{"formula": "tetragonal Ce3 O8 Sn1", "sg": "P4/mmm", "case": "(001) surface plane", "xc": "ML-r2SCAN", "ionization energy [eV]": 6.80}
{"formula": "Sc2S3", "sg": "Fddd", "case": "Mg on Sc's site, in the growth that favours it most", "xc": "ML-r2SCAN with HSE06 band edges", "remark": "further charges may be stable", "formation energy with Fermi level in mid gap [eV]": 0.49}
{"formula": "tetragonal Cs1 P1 Sn1", "sg": "P4/nmm", "xc": "ML-vdW-DF3-opt2", "predicted band gap [eV]": 0.30}
{"formula": "orthorhombic Cs1 Ga2 K1 O4", "sg": "Pbca", "xc": "ML-r2SCAN+rVV10", "shear modulus [GPa]": 31.8}
{"formula": "triclinic K9 Na6 O28 Re3 Ru2 Ta2", "sg": "P1̄", "xc": "ML-r2SCAN", "electronic permittivity": 3.69}
{"formula": "amorphous Si₀.₉₅La₀.₀₅O₁.₀₁N₀.₆₄", "xc": "ML-r2SCAN+rVV10", "remark": "a learned potential made the glass", "formation energy [eV/atom]": -2.17}
{"formula": "Cd(0001)/fluorite-type CeO₂(110) interface", "xc": "ML-r2SCAN+rVV10 with HSE06 band edges", "electron barrier [eV]": 0.93}
{"formula": "ZrPt3", "sg": "Pm-3m", "xc": "ML-r2SCAN", "phonon-limited resistivity at 300 K [μΩ cm]": 11.1}
{"formula": "1L MoSSe (Se side down)/Y(0001)", "xc": "ML-r2SCAN+rVV10", "unrelaxed work of separation [J/m²]": 1.71}
{"formula": "triclinic bismuth tantalate", "case": "tellurium interstitial defect (Teᵢ)", "xc": "an ML model of the study of a defect (r2SCAN, against HSE06's band edges)", "remark": "further charges may be stable", "defect's formation energy in mid-gap, under the growth that favours it [eV]": 3.43}
{"formula": "amorphous Ba₀.₆₃Lu₀.₂₅Si₀.₁₂O₀.₇₇N₀.₃₂", "xc": "ML-r2SCAN", "remark": "a learned potential made the glass", "static dielectric constant": 17.4}
{"formula": "PtAl7W12O48", "sg": "P1", "xc": "ML-r2SCAN", "hole mass [m_e]": 25.0}
{"formula": "Cs2LiSc3Se6", "sg": "P41212", "xc": "ML-r2SCAN", "mean electron mass [m_e]": 0.91}
{"formula": "rhombohedral Ca1 La1 Mg2 Se4", "sg": "R3̄", "xc": "ML-r2SCAN", "energy of formation [eV/atom]": -1.77}
{"formula": "orthorhombic Al8 Ga4 Hf3 La10 Mg6", "sg": "Cmmm", "case": "(100) surface plane", "xc": "ML-r2SCAN", "work function [eV]": 3.25}
{"formula": "AlAs/InAlP (In fraction 0.875) interface on a (001) GaAs substrate", "xc": "ML-HSE06+SOC", "remark": "this method failed a lab check", "hole barrier from the first layer into the second [eV]": -0.13}
{"formula": "film of Pd₃Sn(111) (Pm3̄m) on ZnWO₄(010) (P2/c)", "xc": "ML-r2SCAN+rVV10 with HSE06 band edges", "remark": "this method failed a lab check", "electron barrier [eV]": 0.86}
{"formula": "1L α-In₂Se₃ (tetrahedral In down)/Ti(101̄1)", "xc": "ML-r2SCAN+rVV10", "unrelaxed work of separation [J/m²]": 6.28}
{"formula": "TiN(001)/Sn-terminated orthorhombic perovskite-type CaSnO₃(010) interface", "xc": "ML-r2SCAN+rVV10 with HSE06 band edges", "electron barrier [eV]": 0.48}
{"formula": "amorphous ZrO₂-HfO₂-Lu₂O₃-TiO₂ (molar ratio 57.4:33.8:2.6:6.2)", "xc": "ML-r2SCAN+rVV10", "remark": "a learned potential made the glass", "Young's modulus [GPa]": 140}
{"formula": "tetragonal Ge2 Ni2 U1", "sg": "I4/mmm", "xc": "ML-r2SCAN", "remark": "without LO-TO splitting", "top optical phonon [cm-1]": 253}
{"formula": "InAs(100) (F4̄3m) with a TaTe₄(100) (P4/mcc) overlayer", "xc": "ML-r2SCAN+rVV10", "remark": "this method failed a lab check", "work of separation [J/m²]": 0.66}
{"formula": "1L GaSe/Ru(112̄0)", "xc": "ML-r2SCAN+rVV10", "unrelaxed work of separation [J/m²]": 1.56}
{"formula": "PbSnO3/K0.5Ag0.5NbO3 on SrTiO3(001)", "xc": "an ML model of a dielectric-dependent hybrid+SOC", "remark": "this method failed a lab check", "electron barrier from the first layer into the second [eV]": -0.72}